Estimated by a model fitted to DFT

- alpha-Al2O3, interstitial Mn beside substitutional Ca on the Al sublattice: ML-HSE06 binding energy (positive if they attract) (Fermi level at mid-gap) 0.71 eV
- wurtzite ZnO [P63mc], complex of the Co_i defect and substitutional Cu on the Zn site at nearest-neighbour separation: ML-HSE06 binding energy (positive if they attract) (Fermi level at the valence band's top) 0.23 eV
- zircon, ZrSiO4, Sc on Si's site next to a vacancy of O: ML-HSE06 energy lowering upon pairing, Sc_Si(0) + v_O(+2) → Sc_Si–v_O(+2) 1.31 eV
- diamond cubic Si, Ag_Si-Al_Si pair: estimated HSE06 binding energy (positive if they attract) (Ag_Si(0) + Al_Si(-1) → Ag_Si–Al_Si(-1)) 0.75 eV
- InGaZnO4 [P2/m], Nb occupying one In site and Cd occupying one Zn site side by side, an ordered alloy: ML-estimated HSE06 equilibrium binding energy at the valence band's top -0.07 eV
- cubic Sc2O3 [Ia-3], substitutional O on the Sc sublattice beside a Li_Sc substitution: estimated HSE06 pair binding energy at total charge +2 1.29 eV
- baddeleyite (ZrO2), S on O's site next to Sc on Zr's site: estimated HSE06 defect-pair binding energy for S_O(0) + Sc_Zr(-1) → S_O–Sc_Zr(-1) 0.28 eV
- molybdenite (MoS2) [P63/mmc], Mn substituting for Mo as a nearest neighbour of a single N interstitial: ML-HSE06 neutral-state association energy 0.86 eV
- zinc-blende GaSb, nearest-neighbor pair of interstitial lithium and interstitial fluorine: ML-HSE06 binding energy (positive if they attract) (F_i(-1) + Li_i(+1) → F_i–Li_i(0)) 0.46 eV
- zinc-blende InP [F-43m], substitutional Ag on the In sublattice next to a P atom occupying an In site: surrogate HSE06 binding energy, neutral complex from neutral partners 2.56 eV
- polar orthorhombic HfO2, nearest-neighbor pair of interstitial Fe and substitutional Sr on the Hf sublattice: estimated HSE06 complex binding energy with E_F at the conduction band's bottom -0.07 eV
- wurtzite AlN [P63mc], Li_i-Mn_i pair: estimated HSE06 binding energy (attraction positive) for Li_i(+1) + Mn_i(+3) → Li_i–Mn_i(+4) -1.17 eV